ML-r2SCAN gives Hf2MoCu (P4/mmm) a density ρ of 12.2 g cm⁻³.